ML estimates for materials that may not exist (not first-principles results)

trigonal MgThO3 (P3_221) / ML-DFT (r2SCAN) / average linear thermal expansivity at T = 300 K 9.4 ppm/°C
tetragonal Nb3Si2(100)/hexagonal BN(0001) interface / ML-r2SCAN+rVV10 with HSE06 band edges (remark: this method failed a lab check) / Schottky barrier to the conduction band 1.68 eV
I-42d CuBSe2(101) on Pmmn RuB2(110) / ML-r2SCAN+rVV10 (remark: this method failed a lab check) / work of interfacial separation 1.73 J/m²
BiAl0.25Sc0.75O3/PbZr0.25Sn0.75O3 heterojunction on a (001) LaAl0.5Ga0.5O3 substrate / an ML model of a dielectric-dependent hybrid+SOC (remark: this method failed a lab check) / hole barrier from BiAl0.25Sc0.75O3 into PbZr0.25Sn0.75O3 0.35 eV
Zn(0001) on NiGe(011) (MnP structure) / ML-r2SCAN+rVV10 (remark: this method failed a lab check) / work of separation (WoS) 1.55 J/m²
AlGaAs (12.5% Al)/GeSn (6.25% Sn) heterojunction on a (110) Si0.25Ge0.75 substrate / ML-HSE06+SOC (remark: this method failed a lab check) / electron barrier from Al0.125Ga0.875As into Ge0.9375Sn0.0625 -0.23 eV
hexagonal Cu5Ge (P6_3mc) / ML-DFT (PBEsol) / K0 157 GPa
Ge(110) with a ScIn3 overlayer / ML-r2SCAN with HSE06 band edges (remark: this method failed a lab check) / Schottky barrier to the conduction band 0.45 eV
tetragonal Cr4ZrN5 (I4/m) / ML-hybrid DFT (HSE06) / estimated band gap Eg 0.16 eV
rhombohedral Mg3In2Ga6Te9S12 (R-3m) / ML-r2SCAN+rVV10 / K0 31.4 GPa
orthorhombic Sr2HoCu2GaO7 (Ima2) / ML-DFT (r2SCAN) / mh 0.61 m₀
GaAs(110) with a Nb3Os overlayer / ML-DFT (r2SCAN) / interfacial energy per unit area (γ_int) 0.87 J/m²
RbTlSnS3 (Cmcm) / ML-r2SCAN+rVV10 / estimated band gap Eg 1.50 eV
Ta(110) on Al2SiO5(001) (andalusite structure) / ML-r2SCAN+rVV10 (remark: this method failed a lab check) / work of separation (WoS) 1.59 J/m²
AlN(000-1) with a Hf2Cu overlayer / ML-r2SCAN with HSE06 band edges (remark: this method failed a lab check) / Schottky barrier to the conduction band 1.15 eV
Ba2Ni3As4 (Fmmm), (111) surface / ML-DFT (r2SCAN) / energy of adsorption of HCOO (r²SCAN meta-GGA) -2.32 eV
Ca5Ni6Al (Immm), (123) surface / ML-DFT (r2SCAN) / surface energy σ 0.80 J/m²
Be(0001) on ZrN(110) (rock salt structure) / ML-r2SCAN+rVV10 (remark: this method failed a lab check) / work of separation (WoS) 2.99 J/m²
tetragonal Rh4Pd5Ge (P4/m) / ML-DFT (r2SCAN) / heat of formation -0.06 eV per atom
monoclinic LaNbO4(110) deposited on cubic ScAs(100) / ML-r2SCAN+rVV10 (remark: this method failed a lab check) / work of interfacial separation 0.78 J/m²
trigonal Nb2P4O15 (P-3), Cl replacing O (ClO) / ML-r2SCAN with HSE06 band edges (remark: further charges may be stable) / charge-state transition level (+/0) referenced to the VBM 3.56 eV
tetragonal AgAlSiSe4 (I-4), Se monovacancy (VSe) / ML-r2SCAN+rVV10 with HSE06 band edges (remark: further charges may be stable) / charge-state transition level (+/0) referenced to the VBM 0.75 eV
RhAgZn4 (Cmcm) / ML-DFT (r2SCAN) / unscreened plasma frequency 5.52 eV
trigonal BaLa2Ni4Ge3Au5 (P31m) / ML-DFT (r2SCAN) / heat of formation -0.53 eV per atom
solid solution of zirconium in nickel at a temperature of 650 K / ML-DFT (r2SCAN) / GB segregation free energy -1.13 eV
amorphous N53Ta34Si13 oxide / ML-DFT (r2SCAN) (remark: a learned potential made the glass) / static dielectric constant ε0 12.2
K3WNb2O6(BO3)2 (Ima2) / ML-hybrid DFT (HSE06) / estimated band gap Eg 0.99 eV
monoclinic Mg3Mo7O24 (Pc) / ML-r2SCAN+U / electron band mass 9.9 m₀
amorphous 59.8ZrO2·12.2B2O3·9.8Al2O3·18.3BaO / ML-r2SCAN+rVV10 (remark: a learned potential made the glass) / mass density 4.60 g/cm^3
amorphous Al0.7B0.3O0.814N0.458 / ML-r2SCAN with HSE06's shift (remark: a learned potential made the glass; this method failed a lab check) / estimated Tauc-plot optical bandgap 5.03 eV
triclinic C12H12Br3N2Sb (P-1) / ML-r2SCAN+rVV10 / rigidity modulus 5.7 GPa
tetragonal Ir2AgZn9 (P4/mmm) / ML-DFT (r2SCAN) / heat of formation -0.18 eV per atom